Machine-learning estimates for materials that may not exist

When N incorporated on the O sublattice in CuRhO₂ (R3̄m) is calculated with ML-hybrid DFT (HSE06) (remark: further charges may be stable), the acceptor ionization energy (0/-) is 0.84 eV. We ran ML-r2SCAN with HSE06 band edges on a Cd antisite on the F site in Rb₂MgCdF₆ (Fm3̄m) (remark: further charges may be stable) and found that its acceptor ionization energy (0/-) is 5.94 eV. We ran ML-hybrid DFT (HSE06) on La incorporated on the Y sublattice in YSc₃(BO₃)₄ (R32) (remark: further charges may be stable) and found that its acceptor ionization energy (0/-) is 5.70 eV. We ran ML-r2SCAN+rVV10 with HSE06 band edges on N on S's site in HgCd2Se2S (Cmc21) (remark: further charges may be stable) and found that its acceptor ionization energy (0/-) is 0.19 eV. We ran ML-r2SCAN with HSE06 band edges on C incorporated on the O sublattice in walstromite (BaCa₂Si₃O₉) (remark: further charges may be stable) and found that its acceptor ionization energy (0/-) is 3.27 eV. We ran ML-hybrid DFT (HSE06) on F on N's site in MgCN2 (P63/mmc) (remark: further charges may be stable) and found that its acceptor ionization energy (0/-) is 3.80 eV. When Nb incorporated on the W sublattice in Na₃Ag₃W₂O₆F₆ (R3̄) is calculated with ML-hybrid DFT (HSE06) (remark: further charges may be stable), the acceptor ionization energy (0/-) is 0.90 eV. When a La antisite on the Y site in La₃YS₆ (R3̄) is calculated with ML-DD-RSH-CAM (remark: further charges may be stable), the acceptor ionization energy (0/-) is 3.79 eV.